Formula & Theory & Density ρ [g/cm^3] \\
\hline
amorphous Mg53Si31Ta9Al7 oxide & an ML model of a learned potential & 3.44 \\
a-La2O3-SiO2-MgO (molar ratio 25.8:50.3:23.9) & an ML model of a learned potential & 4.44 \\
a-S42Sb31As17Se10 & an ML model of a learned potential & 4.18 \\
amorphous Al63Si37 oxide & an ML model of a learned potential & 2.62 \\